Output of a DFT surrogate for materials that may not exist (not calculations).

| Formula | Space group | Method | Effective mass of a hole (m*h) [m_e] |
|---|---|---|---|
| ZnBiCrO4 | Imma | ML-r²SCAN+U | 1.97 |
| Ni4GeVO8 | I-4m2 | ML-r²SCAN+U | 7.4 |